# Approximate values from a learned model (not calculations)

crystal	functional	remark	Schottky barrier to the conduction band [eV]
Ag (100) contact to PdS2 monolayer	ML-r2SCAN+rVV10 with HSE06 band edges	this method failed a lab check	0.45